A machine-learned model estimated all of the following values to approximate the stated functional; they are not calculations or measurements. Some random noise has been added.

Within the surrogate hybrid DFT (HSE06) approximation, the binding energy for neutral pair from neutral constituents (positive if bound) for the barium–antimony complex (Ba<sub>Ge</sub>–Sb<sub>Ge</sub>) in zincblende Si<sub>0.5</sub>Ge<sub>0.5</sub> (ordered arrangement of the alloy atoms) takes the value 1.5 eV.
The pair binding energy for neutral pair from neutral constituents (energy cost of separating the pair) obtained with surrogate hybrid DFT (HSE06) for an interstitial C atom paired with an interstitial Mn atom in θ-aluminium oxide (C2/m) is 4.86 eV.
The surrogate DFT (r2SCAN) data give the segregation energy (dopant energy at the best interface site minus that inside the semiconductor) for magnesium occupying one Si site in the interfacial region of YZn (relaxed from COD 1541248)/Si(110) (remark: an idealized interface) as -3.46 eV.
Our surrogate DFT (r2SCAN) estimate of the interface segregation energy for the ZrGe2 (C49)/SiGe(110) heterointerface hosting an interstitial oxygen atom (remark: an idealized interface) is -1.1 eV.
Method: surrogate hybrid DFT (HSE06); property: binding energy of the complex (> 0 is attractive) for neutral defects; structure: interstitial C next to interstitial C in monoclinic ZrO2 (P21/c); value: 1.3 eV.
[surrogate DFT (r2SCAN)] The work of separation after relaxation for a layer of Re(0001) on a substrate of PdSi(011) (MnP structure) with 8.9 atoms/nm² of oxygen sandwiched between them (remark: not checked against measurements) is 0.9 J/m2.
For silicon on a host lattice site at an interface site in the a-TiO2/Ge(001) stack (remark: an idealized interface; a learned potential made the glass), we find the surrogate DFT (r2SCAN) segregation energy per atom (most stable interface position minus a position inside the semiconductor) to be -1.7 eV.
System: W substituting for Si neighboring a Hf interstitial in zinc-blende Si$_{0.5}$Ge$_{0.5}$ (compositionally ordered alloy); functional: surrogate hybrid DFT (HSE06); binding energy (positive if they attract) (between neutral defects): about 2.2 eV.
As for Sb on Ge's site next to Ta on Ge's site in zinc-blende SiGe (F-43m, an ordered alloy), the binding energy (positive if they attract) (between neutral defects) with surrogate hybrid DFT (HSE06) comes out at 0.0 eV.
Density functional theory with surrogate DFT (r2SCAN) puts the interfacial segregation energy (energy at the preferred interface site, taking the semiconductor interior as zero) for an interstitial sulfur atom located at the SiGe(001)/YCu2 (relaxed from COD 2310298) boundary (remark: an idealized interface) at -5.5 eV.
If you need the binding energy of the complex (neutral defects, isolated defects minus complex) for a substitutional P dopant adjacent to an interstitial vanadium atom in Ge, surrogate hybrid DFT (HSE06) gives 0.5 eV.
Checked the surrogate DFT (r2SCAN) interface segregation energy (lowest-energy interface site minus semiconductor bulk site) for the Pd2Ge/Si(111) interface with substitutional tellurium (remark: an idealized interface) and got -1.74 eV.
The surrogate hybrid DFT (HSE06) prediction for the pairing energy (neutral pair from neutral constituents, energy released on pairing) of the cadmium-hydrogen pair (Cd_W–H_Se) in 2H-tungsten(IV) selenide (#194) is 1.62 eV.
Q: What is the surrogate DFT (r2SCAN) interface segregation energy (lowest-energy interface site minus semiconductor bulk site) for a substitutional arsenic atom at an interface site in the Cr/SiGe(110) stack (remark: an idealized interface)? A: -1.4 eV.
